Compound & Method & Remark & Result \\
\hline
AuPt on top of amorphous HfO2, interfacial oxygen 2 nm⁻² & ML-r2SCAN & a learned potential made the glass & rigid work of separation 1.95 J m⁻² \\
cubic GaP(110)/trigonal BaMg2Sb2(0001) stack & ML-r²SCAN+rVV10 & this method failed a lab check & work of separation per unit area 0.68 J m⁻² \\